K2V2PdPtO8 in C2 by ML-r2SCAN+rVV10 -> compression modulus 43.8 GPa